Properties predicted by machine learning.

compound	method	remark	hole barrier from the first layer into the second [eV]
AgNbO<sub>3</sub>/BiAlO<sub>3</sub> heterojunction, coherently strained to (001)-oriented SrTiO<sub>3</sub>	an ML model of a dielectric-dependent hybrid+SOC	this method failed a lab check	0.33
Sr<sub>0.5</sub>Pb<sub>0.5</sub>SnO<sub>3</sub>/SrSnO<sub>3</sub> heterojunction, coherently strained to (001)-oriented PbSnO<sub>3</sub>	an ML model of a dielectric-dependent hybrid+SOC	this method failed a lab check	1.10
AgTaO<sub>3</sub>/Ba<sub>0.5</sub>Ca<sub>0.5</sub>TiO<sub>3</sub> heterojunction, coherently strained to (001)-oriented LaScO<sub>3</sub>	an ML model of a dielectric-dependent hybrid+SOC	this method failed a lab check	0.28
LaSc0.75Y0.25O3/BaSnO3 on Ba0.5Pb0.5Hf0.5Ti0.5O3(001)	an ML model of a dielectric-dependent hybrid+SOC	this method failed a lab check	0.59
SrSnO<sub>3</sub>/NaSbO<sub>3</sub> heterojunction, coherently strained to (001)-oriented SrTiO<sub>3</sub>	an ML model of a dielectric-dependent hybrid+SOC	this method failed a lab check	0.15
SrSnO<sub>3</sub>/Ba<sub>0.5</sub>Sr<sub>0.5</sub>HfO<sub>3</sub> heterojunction, coherently strained to (001)-oriented PbHf<sub>0.5</sub>Ti<sub>0.5</sub>O<sub>3</sub>	an ML model of a dielectric-dependent hybrid+SOC	this method failed a lab check	-0.24
KNbO<sub>3</sub>/Ba<sub>0.5</sub>Sr<sub>0.5</sub>ZrO<sub>3</sub> heterojunction, coherently strained to (001)-oriented LaInO<sub>3</sub>	an ML model of a dielectric-dependent hybrid+SOC	this method failed a lab check	0.64
NaNbO<sub>3</sub>/PbTiO<sub>3</sub> heterojunction, coherently strained to (001)-oriented NaNbO<sub>3</sub>	an ML model of a dielectric-dependent hybrid+SOC	this method failed a lab check	-1.40
β-Al0.25In0.25Ga1.5O3/β-Al0.75Ga1.25O3 on β-AlIn0.5Ga0.5O3(001)	an ML model of a dielectric-dependent hybrid+SOC	this method failed a lab check	0.04
Ba<sub>0.5</sub>Sr<sub>0.5</sub>Zr<sub>0.25</sub>Ge<sub>0.75</sub>O<sub>3</sub>/NaTaO<sub>3</sub> heterojunction, coherently strained to (001)-oriented LaGa<sub>0.5</sub>Sc<sub>0.5</sub>O<sub>3</sub>	an ML model of a dielectric-dependent hybrid+SOC	this method failed a lab check	0.28
β-Al<sub>0.25</sub>In<sub>0.5</sub>Ga<sub>1.25</sub>O<sub>3</sub>/β-Al<sub>0.75</sub>In<sub>0.5</sub>Ga<sub>0.75</sub>O<sub>3</sub> heterojunction, coherently strained to (001)-oriented β-Al<sub>1.25</sub>In<sub>0.25</sub>Ga<sub>0.5</sub>O<sub>3</sub>	an ML model of a dielectric-dependent hybrid+SOC	this method failed a lab check	0.08
KTa0.5Nb0.5O3/AgTa0.5Sb0.5O3 on SrTiO3(001)	an ML model of a dielectric-dependent hybrid+SOC	this method failed a lab check	-0.44
Ba<sub>0.5</sub>Pb<sub>0.5</sub>HfO<sub>3</sub>/SrHfO<sub>3</sub> heterojunction, coherently strained to (001)-oriented LaScO<sub>3</sub>	an ML model of a dielectric-dependent hybrid+SOC	this method failed a lab check	0.94
LaAl<sub>0.25</sub>Sc<sub>0.75</sub>O<sub>3</sub>/BaTiO<sub>3</sub> heterojunction, coherently strained to (001)-oriented SrTiO<sub>3</sub>	an ML model of a dielectric-dependent hybrid+SOC	this method failed a lab check	-0.22
LaAl<sub>0.25</sub>Y<sub>0.75</sub>O<sub>3</sub>/PbZr<sub>0.5</sub>Ti<sub>0.5</sub>O<sub>3</sub> heterojunction, coherently strained to (001)-oriented KTaO<sub>3</sub>	an ML model of a dielectric-dependent hybrid+SOC	this method failed a lab check	-0.96
β-In<sub>0.5</sub>Ga<sub>1.5</sub>O<sub>3</sub>/β-Al<sub>1.5</sub>In<sub>0.5</sub>O<sub>3</sub> heterojunction, coherently strained to (−201)-oriented β-Ga<sub>2</sub>O<sub>3</sub>	an ML model of a dielectric-dependent hybrid+SOC	this method failed a lab check	0.39
PbSn<sub>0.5</sub>Ti<sub>0.5</sub>O<sub>3</sub>/BaTiO<sub>3</sub> heterojunction, coherently strained to (001)-oriented Ba<sub>0.5</sub>Pb<sub>0.5</sub>HfO<sub>3</sub>	an ML model of a dielectric-dependent hybrid+SOC	this method failed a lab check	0.35
β-In<sub>0.25</sub>Ga<sub>1.75</sub>O<sub>3</sub>/β-In<sub>0.5</sub>Ga<sub>1.5</sub>O<sub>3</sub> heterojunction, coherently strained to (010)-oriented β-Ga<sub>2</sub>O<sub>3</sub>	an ML model of a dielectric-dependent hybrid+SOC	this method failed a lab check	-0.07
β-Ga2O3/β-Al1.25In0.5Ga0.25O3 on β-Al0.25Ga1.75O3(010)	an ML model of a dielectric-dependent hybrid+SOC	this method failed a lab check	0.12
β-AlGaO<sub>3</sub>/β-Al<sub>0.75</sub>In<sub>0.5</sub>Ga<sub>0.75</sub>O<sub>3</sub> heterojunction, coherently strained to (001)-oriented β-Al<sub>0.5</sub>In<sub>0.25</sub>Ga<sub>1.25</sub>O<sub>3</sub>	an ML model of a dielectric-dependent hybrid+SOC	this method failed a lab check	-0.21
β-Al<sub>1.25</sub>Ga<sub>0.75</sub>O<sub>3</sub>/β-Al<sub>0.5</sub>In<sub>0.5</sub>GaO<sub>3</sub> heterojunction, coherently strained to (−201)-oriented β-Al<sub>1.25</sub>In<sub>0.5</sub>Ga<sub>0.25</sub>O<sub>3</sub>	an ML model of a dielectric-dependent hybrid+SOC	this method failed a lab check	-0.63
β-Al0.75In0.5Ga0.75O3/β-AlIn0.5Ga0.5O3 on β-Al0.5In0.25Ga1.25O3(010)	an ML model of a dielectric-dependent hybrid+SOC	this method failed a lab check	0.09
KNbO<sub>3</sub>/LaAl<sub>0.25</sub>In<sub>0.75</sub>O<sub>3</sub> heterojunction, coherently strained to (001)-oriented PbHf<sub>0.5</sub>Ti<sub>0.5</sub>O<sub>3</sub>	an ML model of a dielectric-dependent hybrid+SOC	this method failed a lab check	0.05
β-AlGaO<sub>3</sub>/β-AlIn<sub>0.5</sub>Ga<sub>0.5</sub>O<sub>3</sub> heterojunction, coherently strained to (001)-oriented β-Al<sub>1.25</sub>Ga<sub>0.75</sub>O<sub>3</sub>	an ML model of a dielectric-dependent hybrid+SOC	this method failed a lab check	-0.29
LaAl<sub>0.75</sub>Y<sub>0.25</sub>O<sub>3</sub>/K<sub>0.5</sub>Na<sub>0.5</sub>Ta<sub>0.25</sub>Nb<sub>0.75</sub>O<sub>3</sub> heterojunction, coherently strained to (001)-oriented SrTiO<sub>3</sub>	an ML model of a dielectric-dependent hybrid+SOC	this method failed a lab check	-0.01
PbTiO<sub>3</sub>/SrZrO<sub>3</sub> heterojunction, coherently strained to (001)-oriented Sr<sub>0.5</sub>Pb<sub>0.5</sub>Zr<sub>0.5</sub>Hf<sub>0.5</sub>O<sub>3</sub>	an ML model of a dielectric-dependent hybrid+SOC	this method failed a lab check	1.51
β-Al<sub>1.5</sub>In<sub>0.25</sub>Ga<sub>0.25</sub>O<sub>3</sub>/β-Al<sub>1.25</sub>In<sub>0.5</sub>Ga<sub>0.25</sub>O<sub>3</sub> heterojunction, coherently strained to (001)-oriented β-Al<sub>0.5</sub>In<sub>0.5</sub>GaO<sub>3</sub>	an ML model of a dielectric-dependent hybrid+SOC	this method failed a lab check	-0.10
interface of KNbO3 with CaZrO3, strained to BiAl0.25Sc0.75O3 (001)	an ML model of a dielectric-dependent hybrid+SOC	this method failed a lab check	0.46
YInO<sub>3</sub>/Sr<sub>0.5</sub>Ca<sub>0.5</sub>Sn<sub>0.25</sub>Ti<sub>0.75</sub>O<sub>3</sub> heterojunction, coherently strained to (001)-oriented AgNbO<sub>3</sub>	an ML model of a dielectric-dependent hybrid+SOC	this method failed a lab check	0.32
CaSnO<sub>3</sub>/Sr<sub>0.5</sub>Pb<sub>0.5</sub>SnO<sub>3</sub> heterojunction, coherently strained to (001)-oriented SrTiO<sub>3</sub>	an ML model of a dielectric-dependent hybrid+SOC	this method failed a lab check	-1.40
PbTiO<sub>3</sub>/KNbO<sub>3</sub> heterojunction, coherently strained to (001)-oriented LaInO<sub>3</sub>	an ML model of a dielectric-dependent hybrid+SOC	this method failed a lab check	0.72
K0.5Ag0.5NbO3/LaAl0.75Y0.25O3 on LaAlO3(001)	an ML model of a dielectric-dependent hybrid+SOC	this method failed a lab check	0.64